Estimates, from a fitted model

Each compound, then its ML-estimated θ_D [K]
CePt2Ge7: 263
Zr3Bi2: 203
cubic CoPd2Sb (No. 225): 241
Lu6MnBi2: 186
BrGa2: 190
TiRu2: 372
LaTa: 159
Be13H: 1296
Rb2SiBaS4: 194
NbPd4: 319
Ba2Ga17: 285
Ca2Re3Si5: 347
Mg3Ga2Si3O12: 696
Zn0.2Bi2.15B2Rh4.8: 238
Mg(TiO)6: 645
HfPtTi: 279